Surrogate-model predictions

ML-predicted r²SCAN+rVV10 run on Ta4N5(100) with a TiRe(100) overlayer finished: work of separation = 4.55 J m⁻²
ML-predicted r²SCAN+rVV10 run on Ag3Sn(001) with a nickel nitride (10-11) overlayer finished: work of separation = 2.99 J m⁻²
ML-predicted r²SCAN+rVV10 run on tetragonal yttrium disilicide (001) with a lanthanum dihydride (111) overlayer finished: work of separation = 1.85 J m⁻²
ML-predicted r²SCAN+rVV10 run on VTc(110) with a LaCu2(10-10) overlayer finished: work of separation = 3.38 J m⁻²